| crystal | space group | case | method | remark | result |
|---|---|---|---|---|---|
| amorphous Ge20As16Te64 | - | - | ML-r2SCAN+D3 | a learned potential made the glass | energy of formation 0.09 eV per atom |
| Be (0001) in contact with W-terminated WC (0001) (tungsten carbide type) | - | - | ML-r2SCAN+rVV10 | this method failed a lab check | W_sep 4.52 J/m² |
| glassy Se-Te-Ge-In (34 at.% Te, 14 at.% Ge and 12 at.% In, balance Se) | - | - | ML-r2SCAN+rVV10 | a learned potential made the glass | Young's modulus of elasticity 20.9 GPa |
| junction between GaAs and Hg0.25Zn0.5Cd0.25S, (001) orientation, at the in-plane lattice constant of GaAs | - | - | ML-HSE06 + SOC | this method failed a lab check | conduction-band offset (Hg0.25Zn0.5Cd0.25S minus GaAs) -0.49 eV |
| Cs5CBr4 | P-1, no. 2 | Eu-for-Cs substitution | ML-r2SCAN with HSE06 band edges | further charges may be stable | (+1/0) donor level above the valence band 2.83 eV |
| ordered Cd0.75Hg0.25S(2 1 1) slab | P-43m, no. 215 | from the bulk band edges | ML-HSE06 hybrid DFT | - | ionization potential (IP) 6.49 eV |
| AgAlSiTe4 | I-4, no. 82 | - | ML-TASK | - | estimated band gap 1.98 eV |
| Li2Ca6Sn3O13 | Imma, no. 74 | - | ML-r2SCANh | - | electronic contribution to the dielectric constant 3.26 |
| Na3Se4 | Pm | interstitial H | an ML model of the study of a defect (r2SCAN, against HSE06's band edges) | further charges may be stable | defect formation energy E_f (EF at midgap, most favorable chemical potentials) 1.04 eV |
| a-Hf0.6Mg0.4S1.6 deposited on Ga2AsSb | - | - | ML-r2SCAN with hybrid band edges | a learned potential made the glass; this method failed a lab check | conduction band discontinuity (Hf0.6Mg0.4S1.6 minus Ga2AsSb) 1.62 eV |
| glassy Te-Ge-S (18 at.% Ge and 8 at.% S, balance Te) | - | - | ML-r2SCAN+rVV10 | a learned potential made the glass | density (d) 5.25 g/cm³ |
| Bi(0001) on Y2SiO5(−111) (X2 oxyorthosilicate structure) | - | - | ML-r2SCAN+rVV10 with HSE06 band edges | - | Ec − EF at the interface 3.33 eV |